Surrogate-model predictions

{"formula": "Hf0.5Zr0.5O2 in hafnia's polar orthorhombic form, with Hf and Zr in alternate (001) planes", "case": "one Zn atom in place of a host Hf atom with the Mg_Zr substitutional defect as its nearest neighbour", "xc": "surrogate HSE06", "energy released by the reaction Mg_Zr(+1) + Zn_Hf(0) → Mg_Zr–Zn_Hf(+1) [eV]": 1.23}
{"formula": "alpha-Al2O3", "sg": "R-3c", "case": "one C atom in place of a host Al atom next to Li on the Al sublattice", "xc": "ML-predicted HSE06", "neutral complex dissociation energy [eV]": 5.2}
{"formula": "zinc-blende GaP", "case": "Nb on Ga's site next to O on P's site", "xc": "estimated HSE06", "reaction energy gain for Nb_Ga(+1) + O_P(+1) → Nb_Ga–O_P(+2) [eV]": 0.13}
{"formula": "diamond cubic Si", "case": "Be on Si's site next to S on Si's site", "xc": "surrogate HSE06", "binding energy (positive if they attract) (Fermi level at the valence band's top) [eV]": 2.2}
{"formula": "4H-SiC", "case": "complex of a Ru_C substitution and an extra, interstitial copper atom", "xc": "ML-estimated HSE06", "binding energy with pair and constituents neutral [eV]": 1.55}
{"formula": "α-Ge", "case": "H_i interstitial beside Ta at a Ge site", "xc": "estimated HSE06", "energy gain upon Ta_Ge(+1) + H_i(-1) → Ta_Ge–H_i(0) [eV]": 1}
{"formula": "monoclinic HfO2", "case": "As_O substitution paired with Lu replacing a Hf atom", "xc": "ML-estimated HSE06", "remark": "shallow levels aren't counted", "+2/+1 thermodynamic level (from VBM) [eV]": 2.35}
{"formula": "zinc-blende GaAs", "sg": "F-43m", "case": "complex of a P atom occupying a Ga site and Zn in place of one Ga atom", "xc": "surrogate HSE06", "remark": "shallow levels aren't counted", "location of ε(0/-1) above the valence band edge [eV]": 1.13}